Task: estimate the ML-r²SCAN result for the Ag-Ga-Sn compound AgGaSn in Ima2.
Answer: incompressibility 67 GPa

Q: What does ML-HSE06 give for BiCu2SbS4 in P21/m?
A: The estimated electronic band gap is 1.38 eV.

Task: estimate the ML-HSE06 result for Al4Cd4LiNa3P8 in P1.
Answer: ε_inf 7.68

Q: What does ML-r²SCAN give for NpO6Te in R-3?
A: The hole eff. mass is 11.5 mₑ.

Q: What does ML-r2SCAN+rVV10 give for Br3ClTh in C2/m (remark: without LO-TO splitting)?
A: The ω_max(Γ) is 247 cm^-1.

Task: estimate the ML-r²SCAN result for Mo2S3 on diamond(110).
Answer: interface energy 4.17 J m⁻²

Q: What does ML-HSE06 give for an Al(Mg) center in MgN2Si in Pna2_1 (remark: further charges may be stable)?
A: The E(+1/0) - E_VBM is 5.12 eV.

Q: What does ML-r²SCAN give for a solid solution of fluorine in tantalum at a temperature of 600 K?
A: The segregation free energy at grain boundaries (ΔF_seg) is -1.43 eV.